These calculated values have been blurred a little, so none is exact

Within approximate HSE06, a nearest-neighbor pair of the silicon vacancy and gallium substituting for silicon in 4H-SiC (remark: Ga_Si–v_Si(0) can rearrange into a lower defect; Ga_Si–v_Si can rearrange into a lower defect; v_Si can rearrange into a lower defect) is found to have an energy gain upon Ga_Si(0) + v_Si(0) → Ga_Si–v_Si(0) of 0.37 eV.